Surrogate-model predictions

- Mg₂NF(001) covered by PdSe₂(001): ML-estimated r2SCAN+rVV10 interfacial work of separation 0.7 J/m^2
- VIr₃(100) covered by SiTe₂(01-11): ML-estimated r2SCAN+rVV10 interfacial work of separation 3.6 J/m^2
- BaZrO₃(110) covered by BaSnO₃(110): ML-estimated r2SCAN+rVV10 interfacial work of separation 3.3 J/m^2
- ZrS₃(001) covered by V₂C(110): ML-estimated r2SCAN+rVV10 (remark: this method failed a lab check: work of separation) interfacial work of separation 4.3 J/m^2
- HfW₂(100) covered by Pd₃Sn(100): ML-estimated r2SCAN+rVV10 interfacial work of separation 5 J/m^2
- LaOS(201) covered by GaSb(110): ML-estimated r2SCAN+rVV10 interfacial work of separation 0.7 J/m^2
- IrO₂(110) covered by Dy(0001): ML-estimated r2SCAN+rVV10 interfacial work of separation 5.9 J/m^2
- R-3m Y2C(0001) on Pnma IrSi(010): ML-estimated r2SCAN+rVV10 interfacial work of separation 3.3 J/m^2
- InI(010) covered by TbZn(100): ML-estimated r2SCAN+rVV10 (remark: this method failed a lab check: work of separation) interfacial work of separation 1.8 J/m^2
- Nd₂O₂S(0001) covered by Nb₃B₂(111): ML-estimated r2SCAN+rVV10 (remark: this method failed a lab check: work of separation) interfacial work of separation 1.9 J/m^2
- Fm-3m Au(111) on Pm-3m Ba3SnO(100): ML-estimated r2SCAN+rVV10 interfacial work of separation 2 J/m^2
- WS₂(0001) covered by GaSe(0001) (P6₃/mmc): ML-estimated r2SCAN+rVV10 interfacial work of separation 0.3 J/m^2
- PrMg₂(100) covered by YNi₂(111): ML-estimated r2SCAN+rVV10 interfacial work of separation 2.5 J/m^2
- Fe(110)/B-terminated aluminium diboride-structured VB₂(0001): ML-estimated r2SCAN+rVV10 (remark: this method has passed no lab check, and failed one on pairs that react) interfacial work of separation 5.1 J/m^2
- LuMg(110) covered by β-W(110): ML-estimated r2SCAN+rVV10 interfacial work of separation 3.7 J/m^2
- LaOF(001) covered by AlAs(100): ML-estimated r2SCAN+rVV10 interfacial work of separation 1.2 J/m^2
- TiAl(101) on VB(101) (CrB structure): ML-estimated r2SCAN+rVV10 (remark: this method has passed no lab check, and failed one on pairs that react) interfacial work of separation 4 J/m^2
- SrTiO₃(100) covered by ScGe(010): ML-estimated r2SCAN+rVV10 (remark: this method failed a lab check: work of separation) interfacial work of separation 2.5 J/m^2
- TaNi₂(001) covered by YSe(100): ML-estimated r2SCAN+rVV10 interfacial work of separation 2.1 J/m^2
- RbErS₂(10-14) covered by Tc(0001): ML-estimated r2SCAN+rVV10 (remark: this method failed a lab check: work of separation) interfacial work of separation 1.3 J/m^2
- Ca₃BN₃(110) covered by MgF₂(100): ML-estimated r2SCAN+rVV10 interfacial work of separation 0.6 J/m^2
- La₂Zr₂O₇(110) covered by RbLaO₂(10-14): ML-estimated r2SCAN+rVV10 interfacial work of separation 1 J/m^2
- As₂SO₆(001) covered by BaAgP(10-12): ML-estimated r2SCAN+rVV10 interfacial work of separation 0.8 J/m^2
- CaS(100) covered by tetragonal ZrO₂(100): ML-estimated r2SCAN+rVV10 interfacial work of separation 0.7 J/m^2
- P63/mmc Os(0001) on Pm-3m LaB6(111): ML-estimated r2SCAN+rVV10 interfacial work of separation 3.4 J/m^2
- hexagonal C(0001) covered by TaGe₂(0001): ML-estimated r2SCAN+rVV10 interfacial work of separation 0.7 J/m^2
- Bi(0001)/scheelite-structured CaMoO₄(112): ML-estimated r2SCAN+rVV10 (remark: this method failed a lab check: a work of adhesion's change between two substrates) interfacial work of separation 0.3 J/m^2
- Li₂S(110) covered by Mo₃Si(110): ML-estimated r2SCAN+rVV10 (remark: this method failed a lab check: work of separation) interfacial work of separation 1.7 J/m^2
- KCl(110) covered by Hf₃Ge₂(110): ML-estimated r2SCAN+rVV10 (remark: this method failed a lab check: work of separation) interfacial work of separation 0.6 J/m^2
- MnTe(0001) covered by MoC(10-10): ML-estimated r2SCAN+rVV10 (remark: this method failed a lab check: work of separation) interfacial work of separation 1.1 J/m^2
- P-4m2 AlInP2(100) [zincblende (110)] on Pbca PdS2(001): ML-estimated r2SCAN+rVV10 interfacial work of separation 0.3 J/m^2
- TaN(10-11) (P-62m) covered by Mn₃Ga(001): ML-estimated r2SCAN+rVV10 interfacial work of separation 3.3 J/m^2